A fitted model's guesses for known or invented materials:

[ML-DFT-r2SCAN] Zr6C3OS2 (C2/m): ρλ product along the best axis = 15.5 ×10⁻¹⁶ Ω m²
[ML-DFT-r2SCAN] Hf2Mg2Al3Ni3Au2 (P1): ρλ product along the best axis = 14.3 ×10⁻¹⁶ Ω m²
[ML-DFT-r2SCAN] Pt2IrRh3 (P4/mmm, no. 123): ρλ product along the best axis = 4.58 ×10⁻¹⁶ Ω m²
[ML-DFT-r2SCAN] As2Ag2Zn3 (C2/m, no. 12): ρλ product along the best axis = 24.3 ×10⁻¹⁶ Ω m²
[ML-r²SCAN+U] Rh2MnFe3P6S24 (R3, no. 146): ρλ product along the best axis = 171 ×10⁻¹⁶ Ω m²
[ML-DFT-r2SCAN] Sc2Sn9Ge3Pd3 (P21/c, no. 14): ρλ product along the best axis = 16.3 ×10⁻¹⁶ Ω m²
[ML-DFT-r2SCAN] Os9AlZr2 (P4/mmm, no. 123): ρλ product along the best axis = 7.0 ×10⁻¹⁶ Ω m²
[ML-DFT-r2SCAN] ZrCuSb2 (I-42d, no. 122): ρλ product along the best axis = 15.3 ×10⁻¹⁶ Ω m²
[ML-DFT-r2SCAN] Al3RhSr (Imma, no. 74): ρλ product along the best axis = 34.5 ×10⁻¹⁶ Ω m²
[ML-DFT-r2SCAN] Ni5Mg7Pr (Imm2, no. 44): ρλ product along the best axis = 13.9 ×10⁻¹⁶ Ω m²
[ML-DFT-r2SCAN] V12Y2P7 (P-6, no. 174): ρλ product along the best axis = 24.8 ×10⁻¹⁶ Ω m²
[ML-DFT-r2SCAN] Ir6Ni12Fe5Mn10 (Cmc21, no. 36): ρλ product along the best axis = 19.2 ×10⁻¹⁶ Ω m²
[ML-DFT-r2SCAN] AlGeB4Pd16 (P4/mmm, no. 123): ρλ product along the best axis = 18.4 ×10⁻¹⁶ Ω m²
[ML-r²SCAN+U] U2CeO6 (Immm, no. 71): ρλ product along the best axis = 113 ×10⁻¹⁶ Ω m²
[ML-DFT-r2SCAN] AuNi2Sb3 (R-3m, no. 166): ρλ product along the best axis = 11.1 ×10⁻¹⁶ Ω m²
[ML-DFT-r2SCAN] Ni3GaW3Ge2 (C2, no. 5): ρλ product along the best axis = 17.8 ×10⁻¹⁶ Ω m²
[ML-DFT-r2SCAN] Ni7TeSb2 (I4/mmm, no. 139): ρλ product along the best axis = 9.9 ×10⁻¹⁶ Ω m²
[ML-r²SCAN+rVV10] Ta3SbO8 (C2/m, no. 12): ρλ product along the best axis = 21.9 ×10⁻¹⁶ Ω m²
[ML-DFT-r2SCAN] CuCo2Ti (Pmmn, no. 59): ρλ product along the best axis = 13.7 ×10⁻¹⁶ Ω m²
[ML-DFT-r2SCAN] Hf5Sr (P-62m, no. 189): ρλ product along the best axis = 19.6 ×10⁻¹⁶ Ω m²
[ML-r²SCAN+rVV10] MgSb (Immm, no. 71): ρλ product along the best axis = 10.1 ×10⁻¹⁶ Ω m²
[ML-DFT-r2SCAN] NiPt2Mg3Y3 (P-62m, no. 189): ρλ product along the best axis = 9.6 ×10⁻¹⁶ Ω m²
[ML-DFT-r2SCAN] Sc2Si3Fe3 (Pmmm, no. 47): ρλ product along the best axis = 20.3 ×10⁻¹⁶ Ω m²
[ML-r²SCAN+rVV10] Bi2Ag2Pt5 (Cmce, no. 64): ρλ product along the best axis = 16.7 ×10⁻¹⁶ Ω m²